* Pd3Au2In2 (R-3m): ML-DFT-r2SCAN elastic constant (C33) 184 GPa
* LiBaMgSiN3 (C2/m): ML-r2SCAN+rVV10 elastic constant (C33) 196 GPa
* Ca3MnPSeF3 (C2): ML-DFT-r2SCAN elastic constant (C33) 90 GPa
* Ac6S2SeTe3 (C2/m, no. 12): ML-r2SCAN+rVV10 elastic constant (C33) 88 GPa
* CaGe2La3Se4Te3 (Cmmm, no. 65): ML-DFT-r2SCAN elastic constant (C33) 87 GPa
* As28Ba3In4Si8Zn21 (P1, no. 1): ML-r2SCAN+rVV10 elastic constant (C33) 113 GPa
* CdNi2O21P5W2 (Pc, no. 7): ML-r2SCAN+U elastic constant (C33) 146 GPa
* As3BBaCrFeO13 (Cc, no. 9): ML-r2SCAN+U elastic constant (C33) 146 GPa
* CoZn2Zr (Cmcm, no. 63): ML-DFT-r2SCAN elastic constant (C33) 161 GPa
* Fe2HfNi2 (C2/m, no. 12): ML-DFT-r2SCAN elastic constant (C33) 266 GPa
* Ni6TiV (P-6m2, no. 187): ML-DFT-r2SCAN elastic constant (C33) 413 GPa
* BeNd2O4 (Pna21, no. 33): ML-DFT-r2SCAN elastic constant (C33) 237 GPa